Estimates for ideal, clean interfaces

| Crystal | Theory | Remark | Work of separation [J m⁻²] |
|---|---|---|---|
| bcc Li(100)/orthorhombic CaBr2(100) interface | ML-r2SCAN+rVV10 | this method failed a lab check: work of separation | 0.4 |
| cubic GaP(110)/orthorhombic RuAs2(010) interface | ML-r2SCAN+rVV10 | - | 1.7 |
| tetragonal CdSnAs2(100)/zinc-blende AlSb(100) interface | ML-r2SCAN+rVV10 | - | 1.5 |
| Cmcm Pd3S(110) on Fm-3m Ir2P(110) | ML-r2SCAN+rVV10 | - | 3 |
| tetragonal FeNi(100)/tetragonal CuGaS2(110) interface | ML-r2SCAN+rVV10 | this method failed a lab check: work of separation | 2 |
| tetragonal HfH2(101)/tetragonal FeF2(101) interface | ML-r2SCAN+rVV10 | this method failed a lab check: work of separation | 1.7 |
| Pm-3n V3Ge(110) on P63/mmc Ru(10-11) | ML-r2SCAN+rVV10 | - | 5.8 |
| Cmcm ScSi(111) on P6/mmm TaB2(10-11) | ML-r2SCAN+rVV10 | - | 2.7 |
| tetragonal SrGa4(112)/spinel ZnRh2O4(100) interface | ML-r2SCAN+rVV10 | this method failed a lab check: work of separation | 3.3 |
| P6222 NbGe2(0001) on Fm-3m SrCl2(111) | ML-r2SCAN+rVV10 | this method failed a lab check: work of separation | 1 |
| orthorhombic Ni2Ge(100)/TiSi2(021) (Cmcm) interface | ML-r2SCAN+rVV10 | - | 2.9 |
| tetragonal V3B2(100)/L21 Co2FeAl(111) interface | ML-r2SCAN+rVV10 | - | 5.5 |